Machine-learning estimates, not calculations

At the surrogate DFT-HSE06 level, the complex formed by a Si substitutional on O and a P substitutional on Hf (SiO–PHf) in polar orthorhombic HfO2 in Pca21 shows a pair binding energy (energy released on pairing) for (P_Hf-Si_O)^{3+} from P_Hf^{+} + Si_O^{2+} of 2.59 eV.